Estimates for ideal, clean interfaces

Formula  Method  Remark  Work of separation (WoS) [J/m²]
Bi2MoO6(120)/Cu2HgGeS4(103)  ML-estimated r²SCAN+rVV10  -  0.6
CoSn(20-21)/NiSb(10-10)  ML-estimated r²SCAN+rVV10  -  1.6
cubic GaN(110)/CaCd2As2(10-11)  ML-estimated r²SCAN+rVV10  -  0.9
LuMg(100)/cubic ZrO2(111)  ML-estimated r²SCAN+rVV10  this method failed a lab check: work of separation  1.9
I41/a CaMoO4(001) on Pm-3m SrMnO3(100)  ML-estimated r²SCAN+rVV10  -  1.7
Pm-3m SrTl(100) on R-3m RbHoSe2(10-11)  ML-estimated r²SCAN+rVV10  this method failed a lab check: work of separation  0.9
SnF3(111)/Mg3Sb2(0001)  ML-estimated r²SCAN+rVV10  -  1.2
Im-3m Ta(111) on P63/mmc PtSn(10-10)  ML-estimated r²SCAN+rVV10  -  3.4
Cd(10-10)/Nb3B2(100)  ML-estimated r²SCAN+rVV10  -  2.7
Fm-3m Ag(110) on P4/mmm MnPd(001)  ML-estimated r²SCAN+rVV10  -  2.5
P42/mnm CoF2(101) on F-43m GaN(111)B  ML-estimated r²SCAN+rVV10  -  1.7
Al(100)/Bi2Te2Se(0001)  ML-estimated r²SCAN+rVV10  this method failed a lab check: work of separation  0.4
I4/mcm CoSn2(110) on Fm-3m Au(110)  ML-estimated r²SCAN+rVV10  -  2.1
FeRh(100)/NdB6(111)  ML-estimated r²SCAN+rVV10  -  3.1
AlB2-type YSi2(10-11)/Ag(111)  ML-estimated r²SCAN+rVV10  -  1.7
PbS(100)/BaZnOS(010)  ML-estimated r²SCAN+rVV10  -  0.4
Cu3NbSe4(110)/BaSe(100)  ML-estimated r²SCAN+rVV10  -  0.6
P-1 CaGe2O5(010) on P4/nmm SnO(001)  ML-estimated r²SCAN+rVV10  -  0.4
Im-3m W(110) on Fm-3m PbTe(111)  ML-estimated r²SCAN+rVV10  this method failed a lab check: work of separation  1.9
ZrSi(010)/La2Hf2O7(110)  ML-estimated r²SCAN+rVV10  this method failed a lab check: work of separation  0.9
P6/mmm NbAu2(10-11) on P63/mmc Ti(10-10)  ML-estimated r²SCAN+rVV10  -  4
Ti3SiC2(0001)/Be(0001)  ML-estimated r²SCAN+rVV10  -  4.4
IrSi(010)/Zr3Te(101)  ML-estimated r²SCAN+rVV10  -  3.6
Pca21 ZrO2(100) on C2/c BiVO4(010)  ML-estimated r²SCAN+rVV10  -  2.2
TiSi2(010) [Cmcm]/MnPd(110)  ML-estimated r²SCAN+rVV10  -  3.3
CoGa(111)/LaNi2(100)  ML-estimated r²SCAN+rVV10  -  3.4
Fm-3m ZrC(100) on P4/nmm AcOCl(001)  ML-estimated r²SCAN+rVV10  this method failed a lab check: work of separation  0.4
P63/m Nb3S4(10-10) on P4/mbm YB4(001)  ML-estimated r²SCAN+rVV10  -  2.2
Cu2ZnGeS4(001)/MgMoN2(10-12)  ML-estimated r²SCAN+rVV10  -  0.7
NiAs(10-10)/HgPo(110)  ML-estimated r²SCAN+rVV10  -  1.1
Lu2WO6(101)/ferroelectric orthorhombic HfO2(110)  ML-estimated r²SCAN+rVV10  -  2.5
P42/mnm MoO2(101) on P-421c Pd4Se(110)  ML-estimated r²SCAN+rVV10  -  2.2